Estimated by a model fitted to DFT

polar orthorhombic hafnium oxide (#29), diffusion of oxygen-site phosphorus via oxygen vacancies, q=-1 | estimated DFT (r2SCAN) | migration barrier: 2.85 eV